Machine-learning estimates, not calculations

[ML-predicted r2SCAN+rVV10] Cu2CdGeTe4(110) deposited on Sb2Te3(0001): work of separation = 0.3 J m⁻²
[ML-predicted r2SCAN+rVV10] Im-3m Na(100) on C2/m Ga2O3(100) (remark: this method failed a lab check: work of separation): work of separation = 0.7 J m⁻²
[ML-predicted r2SCAN+rVV10] NbGa3(112) deposited on ScSi(111): work of separation = 2.4 J m⁻²
[ML-predicted r2SCAN+rVV10] Fm-3m PbTe(110) on I41/amd Mg2NF(101): work of separation = 0.6 J m⁻²
[ML-predicted r2SCAN+rVV10] MgGeAs2(001) deposited on rhombohedral BaTiO3(11-20): work of separation = 1.1 J m⁻²
[ML-predicted r2SCAN+rVV10] P63/mcm Zr5Ge3(10-10) on Pnma LaGaO3(001) (remark: this method failed a lab check: work of separation): work of separation = 3 J m⁻²
[ML-predicted r2SCAN+rVV10] BaSi2O5(100) deposited on Bi2O2Se(101): work of separation = 0.4 J m⁻²
[ML-predicted r2SCAN+rVV10] Co(0001) on Nb-terminated Nb2AlC(0001) (remark: this method has passed no lab check, and failed one on pairs that react): work of separation = 5.2 J m⁻²
[ML-predicted r2SCAN+rVV10] Fm-3m CeO2(110) on P4/nmm BiOI(001): work of separation = 0.3 J m⁻²
[ML-predicted r2SCAN+rVV10] YZn(100) deposited on TiSi2(010) [Fddd]: work of separation = 2.9 J m⁻²
[ML-predicted r2SCAN+rVV10] HfMo2(110) deposited on NaAlF4(010) (remark: this method failed a lab check: work of separation): work of separation = 0.6 J m⁻²
[ML-predicted r2SCAN+rVV10] Be(0001) on TaC(001) (rock salt structure) (remark: this method has passed no lab check, and failed one on pairs that react): work of separation = 2.1 J m⁻²
[ML-predicted r2SCAN+rVV10] P63/mmc Mg(10-10) on I4/m Nb4N5(100): work of separation = 2 J m⁻²
[ML-predicted r2SCAN+rVV10] CaTe(100) deposited on SrZn2P2(10-11): work of separation = 0.4 J m⁻²
[ML-predicted r2SCAN+rVV10] ThN(100) deposited on hexagonal CdSe(10-10) (remark: this method failed a lab check: work of separation): work of separation = 1.2 J m⁻²
[ML-predicted r2SCAN+rVV10] Ni(110) deposited on LaSeF(10-10) (remark: this method failed a lab check: work of separation): work of separation = 0.6 J m⁻²
[ML-predicted r2SCAN+rVV10] Bi4Se3(0001) deposited on TlBiS2(0001) (remark: this method failed a lab check: work of separation): work of separation = 0.3 J m⁻²
[ML-predicted r2SCAN+rVV10] P42/ncm AuI(001) on Fm-3m Na2Te(110): work of separation = 0.2 J m⁻²
[ML-predicted r2SCAN+rVV10] Pa-3 PdAs2(100) on Immm V3B4(110): work of separation = 2.6 J m⁻²
[ML-predicted r2SCAN+rVV10] Al3Sc(111) on 4H-type SiC(10−10) (remark: this method failed its lab check): work of separation = 3 J m⁻²
[ML-predicted r2SCAN+rVV10] Nb(100) deposited on cubic CdS(110) (remark: this method failed a lab check: work of separation): work of separation = 2.3 J m⁻²
[ML-predicted r2SCAN+rVV10] ZrNi3(10-11) deposited on monoclinic BiVO4(110) (remark: this method failed a lab check: work of separation): work of separation = 3.3 J m⁻²
[ML-predicted r2SCAN+rVV10] CoPt(101) deposited on BeSiN2(100) (remark: this method failed a lab check: work of separation): work of separation = 2.7 J m⁻²
[ML-predicted r2SCAN+rVV10] Hf(0001) on brookite-type TiO2(001) (remark: this method failed a lab check: a work of adhesion's change between two substrates): work of separation = 2.9 J m⁻²
[ML-predicted r2SCAN+rVV10] Pm-3m K3OI(100) on F-43m ZnS(110): work of separation = 1 J m⁻²
[ML-predicted r2SCAN+rVV10] I41md NbAs(101) on C2/m TiO(201): work of separation = 2.4 J m⁻²
[ML-predicted r2SCAN+rVV10] Fm-3m DyH2(111) on P6/mmm YCu5(10-10): work of separation = 2 J m⁻²
[ML-predicted r2SCAN+rVV10] AlNbO4(001) deposited on SrV2O6(100): work of separation = 0.5 J m⁻²
[ML-predicted r2SCAN+rVV10] P63/mmc NiSb(10-11) on Cmmm BiTi8O7(010): work of separation = 2 J m⁻²
[ML-predicted r2SCAN+rVV10] Mg(0001) deposited on YbSi2(10-11): work of separation = 1.3 J m⁻²
[ML-predicted r2SCAN+rVV10] KAlF4(001) deposited on ScTaO4(110): work of separation = 0.4 J m⁻²
[ML-predicted r2SCAN+rVV10] ZrS3(001) deposited on Cr2O3(01-12): work of separation = 0.4 J m⁻²